Machine-learning estimates, not calculations

A Se substitutional on P neighboring a H interstitial (Se_P–Hᵢ) in zincblende gallium(III) phosphide (F4̄3m) was studied in ML-estimated HSE06, where its binding energy of the complex for Se_P⁺ + Hᵢ⁻ → (Se_P–Hᵢ)⁰ (positive means attraction) equals 0.8 eV.

A F substitutional on Si neighboring a F interstitial (F_Si–Fᵢ) in 4H-carborundum was studied in ML-HSE06 (remark: shallow levels aren't counted), where its trap depth Ec − Et (0/+) equals 1.48 eV.

A Li substitutional on In neighboring a S substitutional on P (LiIn–SP) in zincblende indium(III) phosphide (F4̄3m) was studied in ML-predicted HSE06, where its binding energy of the complex for neutral defects (positive means attraction) equals 2 eV.

Within estimated HSE06, a P substitutional on Al neighboring a H interstitial (P_Al–Hᵢ) in alpha-aluminium oxide is found to have a binding energy of the complex for P_Al⁴⁻ + Hᵢ⁻ → (P_Al–Hᵢ)⁵⁻ (positive means attraction) of 0.38 eV.

Diffusion of interstitial Lu in bixbyite yttrium(III) oxide (+1 charge state) was studied in ML-r2SCAN, where its migration barrier equals 1.73 eV.

Within ML-HSE06, an I substitutional on N neighboring a vanadium interstitial in h-boron nitride is found to have a binding energy of the complex for I_N²⁺ + vanadiumᵢ⁺ → (I_N–vanadiumᵢ)³⁺ (positive means attraction) of -1.16 eV.

Within ML-estimated HSE06, Be on Ca's site next to Cl on F's site in CaF2 (Fm-3m) is found to have a binding energy of the complex for Be_Ca⁰ + Cl_F⁰ → (Be_Ca–Cl_F)⁰ (positive means attraction) of 1.34 eV.

Within surrogate HSE06, a W substitutional on Zr neighboring an Y substitutional on Zr (WZr–YZr) in hafnium zirconate (HfZrO₄) (Pc) (compositionally ordered alloy) (remark: shallow levels aren't counted) is found to have a trap level Et − Ev (2−/−) of 4.92 eV.

A Hf substitutional on Si neighboring a Si-on-O antisite (HfSi–SiO) in quartz (silicon dioxide) (P3₂21) was studied in ML-predicted HSE06 (remark: shallow levels aren't counted), where its trap level Et − Ev (2−/−) equals 5.57 eV.

Cu on Ge's site next to N on O's site in alpha-quartz GeO2 (P3121) was studied in ML-HSE06, where its binding energy of the complex for neutral defects (positive means attraction) equals 2.89 eV.

A Cu substitutional on Ti neighboring a Fe interstitial (Cu_Ti–Feᵢ) in anatase (titania) was studied in ML-estimated HSE06, where its binding energy of the complex for Cu_Ti⁻ + Feᵢ²⁺ → (Cu_Ti–Feᵢ)⁺ (positive means attraction) equals 1.3 eV.

Within ML-estimated HSE06, a C substitutional on Ga neighboring a Ca substitutional on Ga (CGa–CaGa) in beta-gallia (C2/m) (remark: shallow levels aren't counted) is found to have a trap level Et − Ev (+/2+) of 0.37 eV.